Estimates, from a fitted model

material=LaPt4Si12, property=ML-estimated Debye characteristic temperature, value=350 K